# Approximate values from a learned model for real and hypothetical materials (not simulated directly)

Compound, Symmetry, Theory, Mean interband ε2 from 800 to 2500 nm
MnTa4S10, R3m, ML-r2SCAN+rVV10, 4.4